Machine-learning estimates, not calculations

At the estimated r2SCAN+rVV10 level, CoSi2(111) deposited on FeAl6(111) shows a W_sep of 2.51 J/m^2.
According to estimated r2SCAN+rVV10, Fm-3m PtIn2(111) on Pm-3m PrMg(110) has a W_sep of 2.03 J/m^2.
At the estimated r2SCAN+rVV10 level, Fm-3m Pt(111) on P63/mmc Li3P(0001) (remark: this method failed a lab check: work of separation) shows a W_sep of 1.9 J/m^2.
According to estimated r2SCAN+rVV10, Nb3Sn(111) deposited on Ge2Sb2Te5(0001) (remark: this method failed a lab check: work of separation) has a W_sep of 2.3 J/m^2.
At the estimated r2SCAN+rVV10 level, Fd-3m LiGa(111) on P6/mmm BaAg5(0001) shows a W_sep of 1.34 J/m^2.
At the estimated r2SCAN+rVV10 level, Cmc21 Mg2PN3(100) on Pbca ZnAs(001) shows a W_sep of 0.85 J/m^2.
At the estimated r2SCAN+rVV10 level, AlSb(100) deposited on CsBr(110) shows a W_sep of 0.44 J/m^2.
At the estimated r2SCAN+rVV10 level, triclinic HfZrO4(101) [baddeleyite (-101)] deposited on NaTmS2(0001) shows a W_sep of 0.78 J/m^2.